crystal, space group, case, functional, WF [eV]
OP4Rh2, No. 139, (110) slab, ML-DFT (r2SCAN), 5.04
C2MoTi, No. 62, (102) slab, ML-DFT (r2SCAN), 3.78
Tm2Co3Si, P63/mmc, (10-11) surface, ML-DFT (r2SCAN), 2.97
Mn3FeCu4Sb2, R-3m, (10-14) surface, ML-DFT (r2SCAN), 4.17
CoFe2NPd, No. 123, (112) slab, ML-DFT (r2SCAN), 4.74
Cr6Ga3CN2, P63/mcm, (0001) surface, ML-DFT-PBEsol, 4.83
Ti6NiSn2, P-62m, (10-10) surface, ML-DFT (r2SCAN), 4.24
Ba2MgPd4Sb3, P-4m2, (110) surface, ML-DFT (r2SCAN), 3.50